# Surrogate-model predictions for possibly hypothetical materials (not first-principles results)

ML-HSE06 predicts that Cl incorporated on the O sublattice in spinel ZnSc2O4 (remark: further charges may be stable) has a (1+/0) level relative to the valence band maximum of 4.8 eV.